Machine-learning estimates, not calculations

compound & method & remark & W$_{sep}$ [J m⁻²] \\
\hline
Ta (110)/W$_{2}$C (111) stack & ML-estimated r2SCAN+rVV10 & this method has passed no lab check, and failed one on pairs that react & 4.57 \\
Cu$_{3}$Al (001) (Pmmn)/HgIn (01$\bar{1}$2) (R$\bar{3}$m) stack & ML-estimated r2SCAN+rVV10 & - & 1.84 \\